Rough figures, taken from calculations and perturbed at random.

Approximate PBE0 puts the ε(2+/+) − Ev for a defect pair of substitutional Si on the Al site and the N vacancy in wurtzite AlN (P6_3mc) at about 3.9 eV.
When P on Si's site next to Si on N's site in beta-Si3N4 (P63/m) (remark: P_Si–Si_N(-2) can rearrange into a lower defect; some electrons of P_Si–Si_N(-3) may be the host's own; P_Si–Si_N can rearrange into a lower defect) is treated with approximate PBE0, the ε(2-/3-) − Ev is 6.06 eV.
If you need the ε(+/0) − Ev for Sc on Al's site next to Ti on Al's site in wurtzite AlN (P63mc), approximate HSE gives about 3.2 eV.
Next is a defect pair of a Ga antisite on the As site and substitutional Zn on the Ga site in zinc-blende GaAs, where approximate r²SCAN puts the ε(+/0) − Ev at -0.4 eV.
